Estimated by a model fitted to DFT

{"compound": "film of tetragonal TiAlN2 (110) [rock salt (100)] on tetragonal Zr3Te (100)", "method": "ML-r²SCAN+rVV10", "ideal work of separation [J m⁻²]": 1.75}